ML estimates for materials that may not exist (not calculations)

ML-r2SCAN+U gives Ba1 Fe3 Mn1 O13 Y1 in P-1 an electron mass (along c) of 11.4 m_e.